- tetragonal Rb2KReO4 (space group #82): ML-r2SCAN shifted to the HSE06 gap absorption coefficient at 589 nm from direct transitions 0.0 per μm
- monoclinic Li5AgSe3 (space group #15): ML-r2SCAN shifted to the HSE06 gap absorption coefficient at 589 nm from direct transitions 0.0 per μm
- orthorhombic K2Rb2UO5 (space group #38): ML-r2SCAN shifted to the HSE06 gap absorption coefficient at 589 nm from direct transitions 0.0 per μm
- monoclinic Na5Nb2Te13 (space group #12): ML-r2SCAN shifted to the HSE06 gap absorption coefficient at 589 nm from direct transitions 26.0 per μm
- orthorhombic Cu2V3Sb3H3I2 (space group #36): ML-r2SCAN shifted to the HSE06 gap absorption coefficient at 589 nm from direct transitions 25.0 per μm
- hexagonal La2O2Se (lanthanum oxyselenide) (space group #194): ML-r2SCAN shifted to the HSE06 gap absorption coefficient at 589 nm from direct transitions 0.0 per μm
- orthorhombic C6H14Ge3N2O6 (space group #18): ML-r2SCAN+rVV10 shifted to the HSE06 gap absorption coefficient at 589 nm from direct transitions 0.0 per μm
- monoclinic BaAgGaF6 (space group #5): ML-r2SCAN shifted to the HSE06 gap absorption coefficient at 589 nm from direct transitions 0.0 per μm